Machine-learning estimates, not calculations

With estimated HSE06, we obtain for the 1NN complex of the H_i defect with the O monovacancy in sinoite (Si2N2O) (remark: shallow levels aren't counted) a thermodynamic 0/-1 level above the valence band of 4.08 eV.

Calculations on In on Hf's site next to Sc on Hf's site in Hf0.5Zr0.5O2 in hafnia's polar orthorhombic form, with Hf and Zr in alternate (001) planes with surrogate HSE06 (remark: shallow levels aren't counted) yield a ε(0/-2) − E_V of 1.18 eV.

Calculations on an extra C atom between lattice sites next to In at a site normally held by Al in α-Al2O3 (R-3c) with surrogate HSE06 (remark: shallow levels aren't counted) yield a transition level above valence band (-1/-2) of 5.49 eV.

Calculations on B substituting for Zr next to an extra, interstitial Co atom in monoclinic ZrO2 with estimated HSE06 (remark: shallow levels aren't counted) yield a 0/-1 level, VBM-referenced of 4.06 eV.

With estimated HSE06, we obtain for C on Si's site next to Mo on C's site in 4H-SiC (remark: shallow levels aren't counted) a thermodynamic 0/-1 level above the valence band of 3 eV.

Calculations on Nb substituting for Hf next to Ta at a Hf site in monoclinic HfO2 (P21/c) with ML-estimated HSE06 (remark: shallow levels aren't counted) yield a (+1/0) level measured from the valence band maximum of 4.25 eV.

Calculations on a P_La substitution next to a Sr atom occupying a La site in rhombohedral LaAlO3 with estimated HSE06 (remark: shallow levels aren't counted) yield a ε(+2/+1) above the valence band maximum of 0.29 eV.

With ML-predicted HSE06, we obtain for the Cd_W-Sr_W pair in 2H-WS2 (remark: shallow levels aren't counted) a -2/-3 level relative to the VBM of 1.33 eV.

With ML-predicted HSE06, we obtain for N in place of one O atom paired with a H_i interstitial in rutile TiO2 (remark: shallow levels aren't counted) a ε(+8/+6) above the valence band maximum of 0.63 eV.

Calculations on the Mo interstitial immediately neighbouring a single La atom replacing Mo in bulk 2H-MoS2 with surrogate HSE06 (remark: shallow levels aren't counted) yield a transition level for +1/0 relative to the VBM of 1.32 eV.

Calculations on C on La's site next to interstitial Co in hexagonal La2O3 with ML-estimated HSE06 (remark: shallow levels aren't counted) yield an energy of the -2/-3 transition above the valence band top of 4.02 eV.

Calculations on Ga on As's site next to W on Ga's site in zinc-blende GaAs (F-43m) with ML-estimated HSE06 (remark: shallow levels aren't counted) yield an energy of the 0/-1 transition above the valence band top of 0.93 eV.

With ML-HSE06, we obtain for the In_Si substitutional defect next to the Si-on-N substitution in β-Si3N4 (remark: shallow levels aren't counted) a thermodynamic charge transition level (+2/+1) from the valence band of 1.57 eV.